Neural-network predictions.

Compound & Space group & Case & Method & Isotopically pure lattice thermal conductivity [W m-1 K-1] \\
\hline
Sr2ScSbO6 & Fm-3m, #225 & temperature: 300 K & ML-r2SCAN meta-GGA & 4.4 \\
Pr2FeSbO7 & Imma, #74 & temperature: 300 K & ML-r2SCAN+U & 2.97 \\